A fitted model's guesses for real and hypothetical materials

* InxGa1−xAs (x = 0.75)/In0.9375Al0.0625As0.8125Sb0.1875 interface, strained to InAs0.625P0.375 (001): ML-HSE06+SOC (remark: this method failed a lab check) valence-band offset (first layer minus the second layer) -0.23 eV
* Si1−xGex (x = 0.5)/In0.1875Al0.8125As0.25Sb0.75 interface, strained to InAs (001): ML-HSE06+SOC (remark: this method failed a lab check) valence-band offset (first layer minus the second layer) 0.38 eV
* In0.3125Al0.4375Ga0.25As/AlAs0.875Sb0.125 on GaAs(001): ML-HSE06+SOC (remark: this method failed a lab check) valence-band offset (first layer minus the second layer) 0.15 eV
* InxGa1−xAs (x = 0.875)/InxAl1−xSb (x = 0.125) interface, strained to GaSb (110): ML-HSE06+SOC (remark: this method failed a lab check) valence-band offset (first layer minus the second layer) -0.32 eV
* MgSe/In0.25Al0.5625Ga0.1875As0.625Sb0.375 interface, strained to InP (001): ML-HSE06+SOC (remark: this method failed a lab check) valence-band offset (first layer minus the second layer) -2.06 eV
* Si0.90625Ge0.0625Sn0.03125/Si1−xGex (x = 0.0625) interface, strained to Ge (001): ML-HSE06+SOC (remark: this method failed a lab check) valence-band offset (first layer minus the second layer) 0.02 eV
* Ge1−xSnx (x = 0.125)/Si1−xGex (x = 0.53125) interface, strained to Ge (001): ML-HSE06+SOC (remark: this method failed a lab check) valence-band offset (first layer minus the second layer) 0.53 eV
* In0.9375Ga0.0625As/Al0.9375Ga0.0625As0.0625Sb0.9375 on InAs(110): ML-HSE06+SOC (remark: this method failed a lab check) valence-band offset (first layer minus the second layer) -0.24 eV
* Hg0.1875Mg0.8125S/In0.4375Ga0.5625As0.5625Sb0.4375 on GaAs(110): ML-HSE06+SOC (remark: this method failed a lab check) valence-band offset (first layer minus the second layer) -2.49 eV
* In0.25Al0.75As/In0.1875Al0.125Ga0.6875Sb on In0.625Al0.375As(001): ML-HSE06+SOC (remark: this method failed a lab check) valence-band offset (first layer minus the second layer) -1.13 eV
* InxGa1−xAs (x = 0.5625)/Al0.125Ga0.875As0.9375P0.0625 interface, strained to GaSb (001): ML-HSE06+SOC (remark: this method failed a lab check) valence-band offset (first layer minus the second layer) -0.12 eV
* InxGa1−xP (x = 0.625)/In0.1875Al0.375Ga0.4375P interface, strained to In0.1875Al0.8125P (001): ML-HSE06+SOC (remark: this method failed a lab check) valence-band offset (first layer minus the second layer) 0.34 eV
* InxAl1−xP (x = 0.25)/InxGa1−xP (x = 0.5) interface, strained to GaAs (110): ML-HSE06+SOC (remark: this method failed a lab check) valence-band offset (first layer minus the second layer) -0.36 eV
* HgxMg1−xTe (x = 0.6875)/HgxZn1−xTe (x = 0.4375) interface, strained to CdTe (001): ML-HSE06+SOC (remark: this method failed a lab check) valence-band offset (first layer minus the second layer) -0.16 eV
* AlAs1−xPx (x = 0.75)/AlAs1−xPx (x = 0.25) interface, strained to In0.0625Al0.9375P (001): ML-HSE06+SOC (remark: this method failed a lab check) valence-band offset (first layer minus the second layer) -0.36 eV
* In0.1875Al0.625Ga0.1875As/Al0.5Ga0.5As0.9375P0.0625 interface, strained to GaAs (001): ML-HSE06+SOC (remark: this method failed a lab check) valence-band offset (first layer minus the second layer) 0.03 eV